Approximate values from a learned model for materials that may not exist:

We ran ML-HSE06+SOC on GaAs/Zn0.5625Mg0.4375S0.1875Se0.8125 on Zn0.875Cd0.125Se(001) (remark: this method failed a lab check) and found that its CBM of Zn₀.₅₆₂₅Mg₀.₄₃₇₅S₀.₁₈₇₅Se₀.₈₁₂₅ relative to GaAs is 0.29 eV.
We ran ML-HSE06+SOC on the junction between Si₁₋ₓGeₓ (x = 0.21875) and HgₓMg₁₋ₓS (x = 0.1875) grown on GaAs(001) (remark: this method failed a lab check) and found that its CBM of Hg₀.₁₈₇₅Mg₀.₈₁₂₅S relative to Si₀.₇₈₁₂₅Ge₀.₂₁₈₇₅ is 0.25 eV.
We ran ML-HSE06+SOC on the junction between InₓGa₁₋ₓP (x = 0.125) and aluminum phosphide grown on GaAs(001) (remark: this method failed a lab check) and found that its CBM of AlP relative to In₀.₁₂₅Ga₀.₈₇₅P is -0.45 eV.
When the junction between AlₓGa₁₋ₓAs (x = 0.1875) and In₀.₄₃₇₅Al₀.₅₆₂₅As₀.₆₂₅P₀.₃₇₅ grown on Si(001) is calculated with ML-HSE06+SOC (remark: this method failed a lab check), the CBM of In₀.₄₃₇₅Al₀.₅₆₂₅As₀.₆₂₅P₀.₃₇₅ relative to Al₀.₁₈₇₅Ga₀.₈₁₂₅As is -0.14 eV.
When the junction between In₀.₂₅Ga₀.₇₅As₀.₆₂₅P₀.₃₇₅ and Al₀.₉₃₇₅Ga₀.₀₆₂₅As₀.₇₅P₀.₂₅ grown on GaAs(001) is calculated with ML-HSE06+SOC (remark: this method failed a lab check), the CBM of Al₀.₉₃₇₅Ga₀.₀₆₂₅As₀.₇₅P₀.₂₅ relative to In₀.₂₅Ga₀.₇₅As₀.₆₂₅P₀.₃₇₅ is 0.05 eV.
We ran ML-HSE06+SOC on the junction between GaP₁₋ₓSbₓ (x = 0.3125) and Al₀.₁₂₅Ga₀.₈₇₅As₀.₉₃₇₅Sb₀.₀₆₂₅ grown on In₀.₂₅Ga₀.₇₅As(001) (remark: this method failed a lab check) and found that its CBM of Al₀.₁₂₅Ga₀.₈₇₅As₀.₉₃₇₅Sb₀.₀₆₂₅ relative to GaP₀.₆₈₇₅Sb₀.₃₁₂₅ is -0.27 eV.
When CdS0.8125Se0.1875/In0.4375Al0.4375Ga0.125As0.875P0.125 on InP(001) is calculated with ML-HSE06+SOC (remark: this method failed a lab check), the CBM of In₀.₄₃₇₅Al₀.₄₃₇₅Ga₀.₁₂₅As₀.₈₇₅P₀.₁₂₅ relative to CdS₀.₈₁₂₅Se₀.₁₈₇₅ is 0.50 eV.
When the junction between Si₀.₃₇₅Ge₀.₅Sn₀.₁₂₅ and silicon grown on Si(110) is calculated with ML-HSE06+SOC (remark: this method failed a lab check), the CBM of Si relative to Si₀.₃₇₅Ge₀.₅Sn₀.₁₂₅ is 0.19 eV.
When GaAs0.375Sb0.625/In0.25Al0.75As on ZnSe0.3125Te0.6875(110) is calculated with ML-HSE06+SOC (remark: this method failed a lab check), the CBM of In₀.₂₅Al₀.₇₅As relative to GaAs₀.₃₇₅Sb₀.₆₂₅ is 0.20 eV.
When the junction between In₀.₁₈₇₅Al₀.₁₂₅Ga₀.₆₈₇₅N and AlₓGa₁₋ₓN (x = 0.875) grown on GaN(101̄0) is calculated with ML-HSE06+SOC (remark: this method failed a lab check), the CBM of Al₀.₈₇₅Ga₀.₁₂₅N relative to In₀.₁₈₇₅Al₀.₁₂₅Ga₀.₆₈₇₅N is 1.29 eV.
We ran ML-HSE06+SOC on the junction between Al₀.₃₁₂₅Ga₀.₆₈₇₅As₀.₈₇₅P₀.₁₂₅ and InAs₁₋ₓPₓ (x = 0.5625) grown on InAs(001) (remark: this method failed a lab check) and found that its CBM of InAs₀.₄₃₇₅P₀.₅₆₂₅ relative to Al₀.₃₁₂₅Ga₀.₆₈₇₅As₀.₈₇₅P₀.₁₂₅ is -0.25 eV.
When the junction between MgSe₁₋ₓTeₓ (x = 0.375) and HgₓZn₁₋ₓTe (x = 0.0625) grown on InAs₀.₈₁₂₅Sb₀.₁₈₇₅(001) is calculated with ML-HSE06+SOC (remark: this method failed a lab check), the CBM of Hg₀.₀₆₂₅Zn₀.₉₃₇₅Te relative to MgSe₀.₆₂₅Te₀.₃₇₅ is -0.04 eV.
When the junction between In₀.₈₁₂₅Al₀.₁₈₇₅As₀.₆₂₅Sb₀.₃₇₅ and GaAs₁₋ₓSbₓ (x = 0.9375) grown on GaSb(001) is calculated with ML-HSE06+SOC (remark: this method failed a lab check), the CBM of GaAs₀.₀₆₂₅Sb₀.₉₃₇₅ relative to In₀.₈₁₂₅Al₀.₁₈₇₅As₀.₆₂₅Sb₀.₃₇₅ is 0.41 eV.
When In0.1875Ga0.8125As/GaAs on AlAs0.9375P0.0625(001) is calculated with ML-HSE06+SOC (remark: this method failed a lab check), the CBM of GaAs relative to In₀.₁₈₇₅Ga₀.₈₁₂₅As is 0.20 eV.
When Hg0.4375Cd0.5625S0.0625Se0.9375/Hg0.5Mg0.5S on InP(110) is calculated with ML-HSE06+SOC (remark: this method failed a lab check), the CBM of Hg₀.₅Mg₀.₅S relative to Hg₀.₄₃₇₅Cd₀.₅₆₂₅S₀.₀₆₂₅Se₀.₉₃₇₅ is 0.47 eV.
When the junction between ZnₓCd₁₋ₓSe (x = 0.3125) and In₀.₆₂₅Ga₀.₃₇₅As₀.₆₂₅P₀.₃₇₅ grown on InP(110) is calculated with ML-HSE06+SOC (remark: this method failed a lab check), the CBM of In₀.₆₂₅Ga₀.₃₇₅As₀.₆₂₅P₀.₃₇₅ relative to Zn₀.₃₁₂₅Cd₀.₆₈₇₅Se is -0.05 eV.
We ran ML-HSE06+SOC on the junction between indium phosphide and germanium grown on GaAs(001) (remark: this method failed a lab check) and found that its CBM of Ge relative to InP is 0.09 eV.
We ran ML-HSE06+SOC on the junction between InₓGa₁₋ₓAs (x = 0.5) and In₀.₆₈₇₅Al₀.₃₁₂₅As₀.₁₂₅P₀.₈₇₅ grown on InAs(001) (remark: this method failed a lab check) and found that its CBM of In₀.₆₈₇₅Al₀.₃₁₂₅As₀.₁₂₅P₀.₈₇₅ relative to In₀.₅Ga₀.₅As is 0.67 eV.
We ran ML-HSE06+SOC on the junction between GaAs₁₋ₓSbₓ (x = 0.1875) and In₀.₈₁₂₅Al₀.₁₈₇₅As₀.₂₅P₀.₇₅ grown on GaAs₀.₃₁₂₅Sb₀.₆₈₇₅(001) (remark: this method failed a lab check) and found that its CBM of In₀.₈₁₂₅Al₀.₁₈₇₅As₀.₂₅P₀.₇₅ relative to GaAs₀.₈₁₂₅Sb₀.₁₈₇₅ is 0.27 eV.
When the junction between AlP₁₋ₓSbₓ (x = 0.75) and In₀.₃₁₂₅Ga₀.₆₈₇₅As₀.₂₅Sb₀.₇₅ grown on Al₀.₁₈₇₅Ga₀.₈₁₂₅Sb(001) is calculated with ML-HSE06+SOC (remark: this method failed a lab check), the CBM of In₀.₃₁₂₅Ga₀.₆₈₇₅As₀.₂₅Sb₀.₇₅ relative to AlP₀.₂₅Sb₀.₇₅ is -0.48 eV.
We ran ML-HSE06+SOC on the junction between AlAs₁₋ₓPₓ (x = 0.25) and AlAs₁₋ₓPₓ (x = 0.125) grown on GaAs(001) (remark: this method failed a lab check) and found that its CBM of AlAs₀.₈₇₅P₀.₁₂₅ relative to AlAs₀.₇₅P₀.₂₅ is 0.06 eV.
When InAs/Hg0.5625Mg0.4375S on Si0.5Ge0.5(001) is calculated with ML-HSE06+SOC (remark: this method failed a lab check), the CBM of Hg₀.₅₆₂₅Mg₀.₄₃₇₅S relative to InAs is -0.05 eV.
When Al0.3125Ga0.6875As0.875Sb0.125/In0.0625Al0.3125Ga0.625As on GaAs(001) is calculated with ML-HSE06+SOC (remark: this method failed a lab check), the CBM of In₀.₀₆₂₅Al₀.₃₁₂₅Ga₀.₆₂₅As relative to Al₀.₃₁₂₅Ga₀.₆₈₇₅As₀.₈₇₅Sb₀.₁₂₅ is -0.05 eV.
We ran ML-HSE06+SOC on the junction between Ge₁₋ₓSnₓ (x = 0.0625) and Al₀.₆₈₇₅Ga₀.₃₁₂₅As₀.₄₃₇₅Sb₀.₅₆₂₅ grown on AlAs₀.₈₁₂₅P₀.₁₈₇₅(001) (remark: this method failed a lab check) and found that its CBM of Al₀.₆₈₇₅Ga₀.₃₁₂₅As₀.₄₃₇₅Sb₀.₅₆₂₅ relative to Ge₀.₉₃₇₅Sn₀.₀₆₂₅ is 0.03 eV.